# Machine-learning estimates for possibly hypothetical materials (not calculations)

With ML-r²SCAN with hybrid band edges, we obtain for an a-Nd0.7La0.3O1.09N0.27/SiGe gate stack (remark: a learned potential made the glass; this method failed a lab check; 4f levels left out) a conduction band discontinuity ΔE_c (positive if higher in Nd0.7La0.3O1.09N0.27) of 1.3 eV. Calculations on an a-N0.6Si0.4O2.3/4H-SiC gate stack with ML-r²SCAN with hybrid band edges (remark: a learned potential made the glass; this method failed a lab check) yield a conduction band discontinuity ΔE_c (positive if higher in N0.6Si0.4O2.3) of 2.3 eV. With ML-r²SCAN with hybrid band edges, we obtain for amorphous Ti0.9Ba0.1O1.9 on InP (remark: a learned potential made the glass; this method failed a lab check) a conduction band discontinuity ΔE_c (positive if higher in Ti0.9Ba0.1O1.9) of 1.4 eV. Calculations on amorphous Hf0.9Sr0.1O1.9 on 4H-SiC with ML-r²SCAN with hybrid band edges (remark: a learned potential made the glass; this method failed a lab check) yield a conduction band discontinuity ΔE_c (positive if higher in Hf0.9Sr0.1O1.9) of 0.8 eV. With ML-r²SCAN with hybrid band edges, we obtain for amorphous Dy2O3 on monolayer WS2 (remark: a learned potential made the glass; this method failed a lab check; 4f levels left out) a conduction band discontinuity ΔE_c (positive if higher in Dy2O3) of 2.9 eV. With ML-r²SCAN with hybrid band edges, we obtain for an a-LaO1.09N0.27/Ge gate stack (remark: a learned potential made the glass; this method failed a lab check) a conduction band discontinuity ΔE_c (positive if higher in La1O1.09N0.27) of 1.7 eV. Calculations on an a-Si0.8Ge0.2O1.8/4H-SiC gate stack with ML-r²SCAN with hybrid band edges (remark: a learned potential made the glass; this method failed a lab check) yield a conduction band discontinuity ΔE_c (positive if higher in Si0.8Ge0.2O1.8) of 2.2 eV. Calculations on amorphous La0.6Ta0.4O1.9 on monolayer WS2 with ML-r²SCAN with hybrid band edges (remark: a learned potential made the glass; this method failed a lab check) yield a conduction band discontinuity ΔE_c (positive if higher in La0.6Ta0.4O1.9) of 2.7 eV. With ML-r²SCAN with hybrid band edges, we obtain for an a-Hf0.9Tb0.1O1.67N0.19/3C-SiC gate stack (remark: a learned potential made the glass; this method failed a lab check; 4f levels left out) a conduction band discontinuity ΔE_c (positive if higher in Hf0.9Tb0.1O1.67N0.19) of 2.2 eV. Calculations on an a-TaO1.52N0.65/SiGe gate stack with ML-r²SCAN with hybrid band edges (remark: a learned potential made the glass; this method failed a lab check) yield a conduction band discontinuity ΔE_c (positive if higher in Ta1O1.52N0.65) of 0.5 eV. With ML-r²SCAN with hybrid band edges, we obtain for amorphous Nb0.9Si0.1O2.45 on GaAs (remark: a learned potential made the glass; this method failed a lab check) a conduction band discontinuity ΔE_c (positive if higher in Nb0.9Si0.1O2.45) of 0.6 eV. With ML-r²SCAN with hybrid band edges, we obtain for an a-Ga0.7Hf0.3O1.65/4H-SiC gate stack (remark: a learned potential made the glass; this method failed a lab check) a conduction band discontinuity ΔE_c (positive if higher in Ga0.7Hf0.3O1.65) of -0.3 eV. Calculations on an a-AlScO3/SiGe3 gate stack with ML-r²SCAN with hybrid band edges (remark: a learned potential made the glass; this method failed a lab check) yield a conduction band discontinuity ΔE_c (positive if higher in AlScO3) of 2.5 eV. Calculations on an a-Mg2Pa2O7/4H-SiC gate stack with ML-r²SCAN with hybrid band edges (remark: a learned potential made the glass; this method failed a lab check) yield a conduction band discontinuity ΔE_c (positive if higher in Mg2Pa2O7) of 0.3 eV. Calculations on amorphous Al0.5La0.5O1.29N0.14 on Ge with ML-r²SCAN with hybrid band edges (remark: a learned potential made the glass; this method failed a lab check) yield a conduction band discontinuity ΔE_c (positive if higher in Al0.5La0.5O1.29N0.14) of 2.6 eV. With ML-r²SCAN with hybrid band edges, we obtain for an a-Ti0.9Sc0.1O1.95/GaN gate stack (remark: a learned potential made the glass; this method failed a lab check) a conduction band discontinuity ΔE_c (positive if higher in Ti0.9Sc0.1O1.95) of 0.7 eV. With ML-r²SCAN with hybrid band edges, we obtain for amorphous Hf0.5Sn0.5O1.22N0.52 on monolayer MoS2 (remark: a learned potential made the glass; this method failed a lab check) a conduction band discontinuity ΔE_c (positive if higher in Hf0.5Sn0.5O1.22N0.52) of 0.4 eV. With ML-r²SCAN with hybrid band edges, we obtain for an a-P0.9Pr0.1O2.4/4H-SiC gate stack (remark: a learned potential made the glass; this method failed a lab check; 4f levels left out) a conduction band discontinuity ΔE_c (positive if higher in P0.9Pr0.1O2.4) of 4.6 eV. With ML-r²SCAN with hybrid band edges, we obtain for an a-La0.6Be0.4O1.3/InP gate stack (remark: a learned potential made the glass; this method failed a lab check) a conduction band discontinuity ΔE_c (positive if higher in La0.6Be0.4O1.3) of 2.8 eV. Calculations on an a-Hf0.9Zn0.1O1.63N0.18/Si gate stack with ML-r²SCAN with hybrid band edges (remark: a learned potential made the glass; this method failed a lab check) yield a conduction band discontinuity ΔE_c (positive if higher in Hf0.9Zn0.1O1.63N0.18) of 1.3 eV. With ML-r²SCAN with hybrid band edges, we obtain for an a-Ga2O3/GaP gate stack (remark: a learned potential made the glass; this method failed a lab check) a conduction band discontinuity ΔE_c (positive if higher in Ga2O3) of -0.5 eV. Calculations on an a-Zr0.8Sm0.2O1.9/GaN gate stack with ML-r²SCAN with hybrid band edges (remark: a learned potential made the glass; this method failed a lab check; 4f levels left out) yield a conduction band discontinuity ΔE_c (positive if higher in Zr0.8Sm0.2O1.9) of 1.4 eV. Calculations on an a-Nb0.7Ti0.3O2.35/monolayer WSe2 gate stack with ML-r²SCAN with hybrid band edges (remark: a learned potential made the glass; this method failed a lab check) yield a conduction band discontinuity ΔE_c (positive if higher in Nb0.7Ti0.3O2.35) of -0.5 eV. Calculations on an a-TbLaO3/monolayer MoS2 gate stack with ML-r²SCAN with hybrid band edges (remark: a learned potential made the glass; this method failed a lab check; 4f levels left out) yield a conduction band discontinuity ΔE_c (positive if higher in TbLaO3) of 3.6 eV. With ML-r²SCAN with hybrid band edges, we obtain for an a-Al0.9Tb0.1O1.5/4H-SiC gate stack (remark: a learned potential made the glass; this method failed a lab check; 4f levels left out) a conduction band discontinuity ΔE_c (positive if higher in Al0.9Tb0.1O1.5) of 1.0 eV. With ML-r²SCAN with hybrid band edges, we obtain for an a-Ti0.7Si0.3O1.22N0.52/monolayer MoTe2 gate stack (remark: a learned potential made the glass; this method failed a lab check) a conduction band discontinuity ΔE_c (positive if higher in Ti0.7Si0.3O1.22N0.52) of 0.1 eV. With ML-r²SCAN with hybrid band edges, we obtain for an a-Ta0.8La0.2O2.3/4H-SiC gate stack (remark: a learned potential made the glass; this method failed a lab check) a conduction band discontinuity ΔE_c (positive if higher in Ta0.8La0.2O2.3) of 0.4 eV. With ML-r²SCAN with hybrid band edges, we obtain for an a-B0.6Hf0.4O1.7/InGaAs2 gate stack (remark: a learned potential made the glass; this method failed a lab check) a conduction band discontinuity ΔE_c (positive if higher in B0.6Hf0.4O1.7) of 3.8 eV. With ML-r²SCAN with hybrid band edges, we obtain for an a-Tm0.9Si0.1O1.13N0.28/GaN gate stack (remark: a learned potential made the glass; this method failed a lab check; 4f levels left out) a conduction band discontinuity ΔE_c (positive if higher in Tm0.9Si0.1O1.13N0.28) of 1.4 eV. Calculations on an a-Nb0.8Y0.2O2.3/4H-SiC gate stack with ML-r²SCAN with hybrid band edges (remark: a learned potential made the glass; this method failed a lab check) yield a conduction band discontinuity ΔE_c (positive if higher in Nb0.8Y0.2O2.3) of -0.2 eV. Calculations on an a-Zr0.8Hf0.2O1.22N0.52/Ga2AsSb gate stack with ML-r²SCAN with hybrid band edges (remark: a learned potential made the glass; this method failed a lab check) yield a conduction band discontinuity ΔE_c (positive if higher in Zr0.8Hf0.2O1.22N0.52) of 1.4 eV. With ML-r²SCAN with hybrid band edges, we obtain for an a-Ga0.6Si0.4O1.24N0.31/4H-SiC gate stack (remark: a learned potential made the glass; this method failed a lab check) a conduction band discontinuity ΔE_c (positive if higher in Ga0.6Si0.4O1.24N0.31) of 0.1 eV.